ML-DFT-r2SCAN gives Ta2Co on c-BN(110) an interfacial energy σ of 3.69 J/m2.

ML-DFT-r2SCAN gives PdSb₂/c-BN(001) an interfacial energy σ of 5.07 J/m2.

ML-DFT-r2SCAN predicts that Cd/InAlAs₂(110) has an interfacial energy σ of 0.50 J/m2.

ML-DFT-r2SCAN gives PtSn₄/AlGaN₂(101̄0) an interfacial energy σ of 1.64 J/m2.

ML-DFT-r2SCAN gives BaSi/Ge(110) an interfacial energy σ of -0.18 J/m2.

ML-DFT-r2SCAN predicts that RhIn/H-terminated diamond(110) has an interfacial energy σ of 0.10 J/m2.

ML-DFT-r2SCAN predicts that IrSn/Si(001), with interfacial Se has an interfacial energy σ of 0.10 J/m2.

ML-DFT-r2SCAN predicts that ZrRuSi/β-Ga₂O₃(2̄01) has an interfacial energy σ of -1.72 J/m2.

ML-DFT-r2SCAN predicts that Bi/ZnTe(001) has an interfacial energy σ of 0.56 J/m2.

ML-DFT-r2SCAN predicts that Zr₂Si/BeTe(110) has an interfacial energy σ of 0.67 J/m2.

ML-DFT-r2SCAN predicts that Ti₂AlN/AlSb(001) has an interfacial energy σ of 0.47 J/m2.

ML-DFT-r2SCAN gives Nb₃In/H-terminated diamond(001) an interfacial energy σ of 1.66 J/m2.